Estimates, from a fitted model

For each compound: ML-estimated bulk modulus K [GPa]; ML-estimated thermal conductivity [W/(m K)]; ML-estimated Debye temperature [kelvin]; ML-estimated Young modulus [GPa]
Eu2Sn2S7: 53 1.25 250 64
Br$_{7}$N$_{3}$: 9 1.38 130 13
orthorhombic CO$_{4}$Sr$_{2}$ [Pnma]: 70 2.11 370 73
Er$_{2}$O$_{9}$Si$_{3}$: 110 3.45 480 150
hexagonal GeSb$_{2}$ [P6$_{2}$22]: 40 7.9 220 57
Cr$_{2}$O$_{4}$Se: 120 4.56 450 150
Mn$_{0.89}$Sn$_{3.11}$: 56 10.8 220 78
Y2Ag4O5: 100 1.85 270 80
Rb4Co3F12: 44 1.99 300 59
CaMgP$_{2}$Sr: 50 2.46 370 80
Ba2ScReO6 [P21/c]: 160 3.81 450 200
AgGa$_{4}$O$_{12}$P$_{3}$: 72 2.19 400 90
K2PbCl4: 16 0.73 170 22
H$_{3}$O$_{24}$Sc$_{6}$TmZr$_{6}$: 170 2.55 550 200
BrCl: 7.5 1.24 130 12
Ir$_{0.1}$In$_{0.9}$: 58 14.7 160 59
Na3LuF6: 47 2.91 360 63
Mn$_{4}$O$_{6}$Te: 100 2.11 390 100
orthorhombic In$_{6}$O [Pmna]: 39 10.9 150 42
LaPbPt: 90 3.99 200 100
Gd$_{6}$O$_{25}$Ru$_{2}$Ti$_{6}$: 180 1.86 480 200
Co$_{17}$Zr$_{2}$: 170 26.9 410 190
Ba$_{2}$O$_{8}$Sr$_{4}$Y: 90 1.51 370 130
Ti1.2Fe0.8O3: 160 3.42 550 160